Surrogate-model predictions

When Pt3Si(11-1) on top of neodymium oxychloride (001) is calculated with surrogate r²SCAN+rVV10 (remark: this method failed a lab check: work of separation), the work of separation is 0.51 J/m2.
We ran surrogate r²SCAN+rVV10 on YPt3(110) on top of cadmium bromide (0001) (remark: this method failed a lab check: work of separation) and found that its work of separation is 0.85 J/m2.
We ran surrogate r²SCAN+rVV10 on La(001) on W5Si3(101) (W5Si3 structure) (remark: this method has passed no lab check, and failed one on pairs that react) and found that its work of separation is 3.29 J/m2.
We ran surrogate r²SCAN+rVV10 on hexagonal cobalt(0001) on top of tantalum(110) and found that its work of separation is 4.94 J/m2.